Provenance: each value below was estimated by a machine-learned model emulating the named method, and none was calculated or measured. Some random noise has been added.

Note that the estimated r2SCAN relaxed work of separation for the Sb(0001)/Ta2Si(101) (CuAl2 structure) junction incorporating B at 3.1 atoms per nm² (remark: not checked against measurements) is 1.3 J/m2.
Estimated interfacial dopant segregation energy for the Zr5Ge3/Si(001) interface with an extra Mo atom between lattice sites (remark: an idealized interface) (estimated r2SCAN): -2.82 eV.
According to estimated r2SCAN+rVV10, the relaxed work of separation (impurity left on the energetically preferred surface) for Zn(0001) deposited over 3.9 atoms of Si per square nanometre on rutile-type TiO2(110) (remark: this method failed a lab check: a work of adhesion's change between two substrates) equals 0.86 J/m2.
Estimated r2SCAN work of separation (relaxed, with the impurity staying on whichever surface gives the lower energy) for Ta(110) on Ti5Si3(10-10) (Mn5Si3 structure) with C at a dose of 1.2e15 cm^-2 where the two meet (remark: not checked against measurements): 2.86 J/m2.
For a system consisting of the Na(110)/ruthenium diboride-type OsB2(110) interface with H at a coverage of 1.11 ML (remark: this method has passed no lab check, and failed one on pairs that react), the estimated r2SCAN+rVV10 relaxed work of separation (impurity left on the energetically preferred surface) is 1.5 J/m2.
Within estimated HSE06, the defect-defect binding energy for zinc-blende GaP with the Na_Ga substitutional defect sitting right next to W occupying one Ga site (remark: all defects neutral) comes to 1.0 eV.
We report the estimated HSE06 pair dissociation energy (energy needed to split the neutral pair into isolated neutral defects) for one Hf atom in an interstitial position as a nearest neighbour of one H atom in place of a host O atom in tetragonal SrTiO3 as 0.69 eV.
We consider hafnon, HfSiO4 containing the Te-on-O substitution and a single As atom replacing Si as nearest neighbours, for which the estimated HSE06 complex binding energy (sum of the two neutral formation energies minus that of the neutral pair) is about 0.5 eV.
Q: What is the estimated HSE06 neutral complex binding energy for an extra B atom between lattice sites and an interstitial Cr atom in adjacent positions in the germanium lattice? A: about 2.2 eV.
The estimated r2SCAN prediction for the work of separation (relaxed separated slabs minus the joined interface, per unit area, with the impurity on its preferred side) of Co(0001) on pseudobrookite-type Ta3N5(011) with a sheet density of 5.3e14 C atoms per cm² where the two meet (remark: not checked against measurements) is 1.92 J/m².
The value we adopt for the estimated HSE06 neutral-pair binding energy of Hf0.5Zr0.5O2 in hafnia's polar orthorhombic form, with Hf and Zr in alternate (001) planes containing an extra Fe atom between lattice sites and Se substituting for O as nearest neighbours is 0.8 eV.
The estimated r2SCAN number for the dopant segregation energy of Ga occupying one Si site at the plane of contact between Nb3Ge (A15) and SiGe(110) (remark: an idealized interface) is -0.82 eV.
Here the interface segregation energy (lowest-energy interface site minus semiconductor bulk site) for the Cu_i defect at the boundary between Si(111) and a film of Rh2Si (Co2Si type) (remark: an idealized interface) is given by estimated r2SCAN as about -1.76 eV.
The estimated r2SCAN number for the segregation energy (minimum dopant energy over interface sites minus its energy within the semiconductor) of the Sn_Si substitutional defect where CoSi meets Si(110) (remark: an idealized interface) is -0.7 eV.
Density functional theory with estimated HSE06 puts the defect-pair binding energy for substitutional Cd on the Si site as a nearest neighbour of Sr substituting for Si in Si (Fd-3m) (remark: all defects neutral) at 1.5 eV.
This section concerns Ca substituting for Cu adjacent to the V_O defect in Cu2O, whose neutral-pair binding energy (positive when the pair is more stable than its separate neutral parts) in estimated HSE06 is about 0.1 eV.
The entry for the Pt(111)/CeO2(111) (fluorite structure) interface after the addition of 13.5 atoms/nm² of P (remark: this method failed a lab check: a work of adhesion's change between two substrates) records the estimated r2SCAN+rVV10 work of separation (relaxed, with the impurity staying on whichever surface gives the lower energy) as 1.09 J/m2.
In the estimated HSE06 description of a complex of one vacancy and two Te and one N on adjoining lattice sites in Si (Fd-3m), the total complex binding energy (summed formation energies of the neutral constituents minus that of the neutral cluster) is 8.2 eV.
